Machine-learning estimates, not calculations

compound; theory; remark; work of separation [J m-2]
cubic Mo3Si(111) deposited on trigonal MgCl2(0001); surrogate r²SCAN+rVV10; this method failed a lab check: work of separation; 0.61
hexagonal MnSb(10-10) deposited on cubic HfRu(100); surrogate r²SCAN+rVV10; -; 2.95
cubic PdCu3(100) deposited on tetragonal YB4(001); surrogate r²SCAN+rVV10; -; 3.15
cubic ThN(111) deposited on cubic Cu3Au(100); surrogate r²SCAN+rVV10; -; 3.22